ML-r²SCAN+rVV10 predicts that triclinic Bi$_3$Mg$_3$Pt$_6$Sn in P1 has a predicted band gap of 0.00 eV.